At the ML-r2SCAN with HSE06 band edges level, an aluminum-on-magnesium substitution in tetragonal Zn$_2$MgO$_4$ [I4$_1$/a] (remark: further charges may be stable) shows a transition level below conduction band (+1/0) of 0.12 eV.
At the ML-DD-RSH-CAM level, a selenium antisite on the cadmium site in rhombohedral CdZn$_4$Se$_5$ [R3m] (remark: further charges may be stable) shows a transition level below conduction band (+1/0) of 1.67 eV.